Estimated by a model fitted to DFT

{"formula": "Cd(0001) in contact with Mo2B(101) (CuAl2 structure)", "xc": "ML-predicted r²SCAN+rVV10", "remark": "this method has passed no lab check, and failed one on pairs that react", "interfacial cleavage energy [J/m2]": 2.4}
{"formula": "anti-ThCr2Si2-type Gd2BiO2(101) on top of tetragonal TeO2(100)", "xc": "ML-predicted r²SCAN+rVV10", "remark": "this method failed a lab check: work of separation", "work of separation (WoS) [J/m2]": 1.25}
{"formula": "hexagonal ZnO(10-10) on top of monoclinic Nb2O5(111)", "xc": "ML-predicted r²SCAN+rVV10", "work of separation (WoS) [J/m2]": 1.08}
{"formula": "cubic HfC(100) on top of monoclinic La2SiO5(100)", "xc": "ML-predicted r²SCAN+rVV10", "remark": "this method failed a lab check: work of separation", "work of separation (WoS) [J/m2]": 1.4}
{"formula": "tetragonal TaP(001) on top of orthorhombic Pt2Ge3(201)", "xc": "ML-predicted r²SCAN+rVV10", "work of separation (WoS) [J/m2]": 3.89}
{"formula": "tetragonal NbPd3(001) on top of Pu2C3-type Y2C3(100)", "xc": "ML-predicted r²SCAN+rVV10", "work of separation (WoS) [J/m2]": 2.88}
{"formula": "Fe(110) on LaOCl(001) (matlockite structure)", "xc": "ML-predicted r²SCAN+rVV10", "remark": "this method failed a lab check: a work of adhesion's change between two substrates", "interfacial cleavage energy [J/m2]": 0.69}
{"formula": "anti-ThCr2Si2-type Gd2BiO2(103) on top of orthorhombic Ta5B6(010)", "xc": "ML-predicted r²SCAN+rVV10", "work of separation (WoS) [J/m2]": 2.04}
{"formula": "I4/m Hf5Te4(110) on P63/mmc Ru(0001)", "xc": "ML-predicted r²SCAN+rVV10", "work of separation (WoS) [J/m2]": 2.5}
{"formula": "tetragonal NbP(001) on top of 3C-Ag(100)", "xc": "ML-predicted r²SCAN+rVV10", "work of separation (WoS) [J/m2]": 2.92}
{"formula": "cubic V3Sn(111) on top of cubic ThO2(111)", "xc": "ML-predicted r²SCAN+rVV10", "remark": "this method failed a lab check: work of separation", "work of separation (WoS) [J/m2]": 2.32}
{"formula": "Y(0001) on RhSi(110) (FeSi structure)", "xc": "ML-predicted r²SCAN+rVV10", "remark": "this method has passed no lab check, and failed one on pairs that react", "interfacial cleavage energy [J/m2]": 3.48}
{"formula": "trigonal V6C5(0001) on top of cubic ScS(100)", "xc": "ML-predicted r²SCAN+rVV10", "work of separation (WoS) [J/m2]": 2.03}
{"formula": "Au(111) on Sc-ended ScB2(0001) (aluminium diboride structure)", "xc": "ML-predicted r²SCAN+rVV10", "remark": "this method has passed no lab check, and failed one on pairs that react", "interfacial cleavage energy [J/m2]": 3.41}
{"formula": "tetragonal V8N(100) on top of tetragonal Sn(100)", "xc": "ML-predicted r²SCAN+rVV10", "work of separation (WoS) [J/m2]": 3.19}
{"formula": "tetragonal Zr2Ni(110) on top of orthorhombic ThSe2(100)", "xc": "ML-predicted r²SCAN+rVV10", "remark": "this method failed a lab check: work of separation", "work of separation (WoS) [J/m2]": 2.14}
{"formula": "cubic Co2MnGa(100) on top of hexagonal Co(10-10)", "xc": "ML-predicted r²SCAN+rVV10", "work of separation (WoS) [J/m2]": 4.82}
{"formula": "rhombohedral Ti8C5(01-12) on top of cubic TiN(100)", "xc": "ML-predicted r²SCAN+rVV10", "work of separation (WoS) [J/m2]": 4.27}
{"formula": "Ga(010) on ScB2(10−11) (aluminium diboride structure)", "xc": "ML-predicted r²SCAN+rVV10", "remark": "this method has passed no lab check, and failed one on pairs that react", "interfacial cleavage energy [J/m2]": 2.31}
{"formula": "I-42d CuGaS2(110) on R-3m RbSmO2(10-14)", "xc": "ML-predicted r²SCAN+rVV10", "work of separation (WoS) [J/m2]": 0.77}
{"formula": "monoclinic Nb2Se3(10-1) on top of trigonal Rb2PtC2(10-10)", "xc": "ML-predicted r²SCAN+rVV10", "remark": "this method failed a lab check: work of separation", "work of separation (WoS) [J/m2]": 0.4}
{"formula": "tetragonal Ba4Sb2O(001) on top of orthorhombic Gd3NbO7(100)", "xc": "ML-predicted r²SCAN+rVV10", "work of separation (WoS) [J/m2]": 1.3}
{"formula": "β-TeO3(01-12) on top of trigonal GaAsO4(01-12)", "xc": "ML-predicted r²SCAN+rVV10", "work of separation (WoS) [J/m2]": 1.8}
{"formula": "Pna21 ZnCl2(010) on P42/nmc ZrO2(100)", "xc": "ML-predicted r²SCAN+rVV10", "work of separation (WoS) [J/m2]": 0.96}